orthorhombic Ca2PtBi (space group Amm2, orthorhombic); ML-DFT (r2SCAN); volume per atom: 27 Å³/atom
monoclinic ScY2N3 (space group Cc, monoclinic), calculated at 300 K; ML-DFT (r2SCAN); phonon frequency at which cumulative κ_lat reaches 90% of the total: 224 cm⁻¹
tetragonal Sr3Y2H2O5 (space group I4/mmm, tetragonal); ML-DFT (r2SCAN); energy spacing of the two uppermost valence bands: 0.01 eV
ZnFeTi(AsO4)3 (space group R3c); ML-r2SCAN+U; largest sphere-integrated spin magnetic moment: 4.1 μ_B